Within ML-r2SCAN, CoMn3In4 (Pmmm) is found to have an ε_2 at 633 nm of 20.5.
SnFeAlSi2 (I-4m2) was studied in ML-r2SCAN, where its ε_2 at 633 nm equals 25.1.
Bi8AsP4S3 (R-3m) was studied in ML-r2SCAN, where its ε_2 at 633 nm equals 40.3.
Within ML-r2SCAN, Sc2MgRh4As3 (P-4m2) is found to have an ε_2 at 633 nm of 18.1.